Ag₃Si₂GeTe₆ (C2/m, No. 12); ML-r2SCAN+rVV10; Drude plasma frequency 2.90 eV
FeCuSi₄ (P2, No. 3); ML-r²SCAN; Drude plasma frequency 2.37 eV